Crystal & Space group & Case & Method & Remark & Result \\
\hline
Cs₂NbAgTe₂Se₂ & F4̄3m & - & ML-r2SCAN+rVV10 & - & elastic shear modulus 6.9 GPa \\
Si₅Cl₁₂F & Pmmm & - & ML-r2SCAN and r2SCAN+rVV10 & - & clamped-ion dielectric permittivity ε(∞) 2.58 \\
Rb₂K₂HfO₄ & C2/m & - & ML-HSE06 & - & estimated Eg 3.84 eV \\
MgNi₆Zr & P4/mmm & - & ML-r2SCAN & - & bulk elastic modulus 168 GPa \\
Nb₈O₉N₇ & Pmm2 & neutral missing O atom (VO), O-rich limit & ML-r2SCAN & - & E_form 4.46 eV \\
Tl (0001) on a La₂SiO₅ (1̄01) substrate & - & - & ML-r2SCAN+rVV10 with HSE06 band edges & - & n-type barrier height 2.53 eV \\
Hf15Ga6Sb3As & I4/mcm & (001) surface & ML-RPBE & - & E_ads(N) from RPBE -2.86 eV \\
CoSnF7 & P21 & - & ML-r2SCAN+U and HSE06 & - & clamped-ion dielectric permittivity ε(∞) 2.53 \\
Mo (110) on a Nb-terminated Nb₂AlC (0001) substrate & - & - & ML-r2SCAN+rVV10 & this method failed a lab check & work of separation (WoS) 5.43 J m⁻² \\
SnSi2O5 & P21/c & B on Si's site, in the growth that favours it most & ML-r2SCAN with HSE06 band edges & further charges may be stable & formation energy ΔEf with the Fermi level at the center of the bandgap 0.59 eV \\
CaBi₂ on GaAs (110) & - & - & ML-r2SCAN with HSE06 band edges & this method failed a lab check & n-type barrier height 0.69 eV \\
ZrMn₂Ni₃ & P4/mmm & - & ML-r2SCAN & - & elastic shear modulus 61 GPa \\
Er4Cl5 & C2/m & - & ML-HSE06 & 4f levels left out & estimated Eg 0.78 eV \\
Nb (110) on a Sr-terminated SrZrO₃ (101) substrate & - & - & ML-r2SCAN+rVV10 with HSE06 band edges & - & n-type barrier height 0.84 eV \\
Ir (111) on a LaGaO₃ (010) substrate & - & - & ML-r2SCAN+rVV10 with HSE06 band edges & - & n-type barrier height 3.05 eV \\
Sr₂UZrO₆ & P2₁/c & interchange of one Zr atom and one Sr atom, charge: 0 & ML-r2SCAN & - & site-exchange energy for two neighboring atoms 2.52 eV \\